According to ML-r2SCAN+rVV10, the Ag(001)–thortveitite-structured Y2Si2O7(110) interface (remark: this method failed a lab check) has an interfacial work of separation of 0.72 J m-2.